A fitted model's guesses

Crystal; Symmetry; Case; Functional; Remark; Result
I41/a SrMoO4(101) on Fdd2 PdF4(010); -; -; ML-r²SCAN+rVV10 with HSE06 band edges; -; valence band offset (SrMoO4 relative to PdF4) 1.2 eV
monoclinic MgCuAs2O7; #14; at 300 K; ML-DFT (r2SCAN); -; phonon thermal conductivity of the isotopically pure crystal 4 W/m-K
YCu2/Ge(001) interface; -; -; ML-r²SCAN with HSE06 band edges; this method failed a lab check; electron injection barrier 0.3 eV
orthorhombic NaRbTe; #62; Na antisite on the Rb site; ML-r²SCAN+rVV10 with HSE06 band edges; further charges may be stable; (+/0) charge transition level above the VBM 0.2 eV
orthorhombic Rh6Cr5As; #71; (001) slab; an ML model of the study of adsorption in HSE06 (starting from r²SCAN's structures); -; HSE06 ΔE_ads(F) -0.5 eV
La5O4F7; C2; (001) surface; ML-DFT (r2SCAN); -; surface formation energy 0.7 J m⁻²
SrPbSi2O6; Cmcm; -; ML-DFT (r2SCAN); -; hole effective mass 3 m0
hexagonal RhAu2Co; #194; (20-21) slab; ML-r²SCAN+rVV10; -; surface formation energy 1.7 J m⁻²